Machine-learning estimates, not calculations

{"formula": "Y3Al5O12", "sg": "Ia-3d", "case": "interstitial Zr in the +2 charge state, garnet", "xc": "surrogate HSE06", "long-range migration barrier [eV]": 1.46}
{"formula": "α-Al2O3", "sg": "R-3c", "case": "vacancy of O next to interstitial vanadium (V, which isn't a vacancy)", "xc": "estimated HSE", "binding energy Eb (positive means attraction) for V_{O}^{0} + vanadium_{i}^{0} ⇌ (V_{O}–vanadium_{i})^{0} [eV]": 2.04}
{"formula": "m-ZrO2", "case": "Se on the O site next to Si in place of one Zr atom", "xc": "surrogate HSE06", "reaction energy gain for Se_O(+4) + Si_Zr(+1) + h⁺ → Se_O–Si_Zr(+6) [eV]": 1.76}
{"formula": "4H-SiC", "case": "complex of a Cu_C substitution and germanium in place of one silicon atom", "xc": "surrogate HSE06", "remark": "shallow levels aren't counted", "-2/-3 ionization level above the VBM [eV]": 2.82}